Values estimated by a neural network for real and hypothetical materials:

formula; space group; theory; remark; result
amorphous Ca0.9Ti0.1O1.1 on GaN; -; ML-r2SCAN with hybrid band edges; "a learned potential made the glass; this method failed a lab check"; conduction band lineup (Ca₀.₉Ti₀.₁O₁.₁ measured from GaN) 1.29 eV
triclinic LiSrAsO₄; P1̄; ML-DFT (r2SCAN); -; formation energy -2.35 eV/atom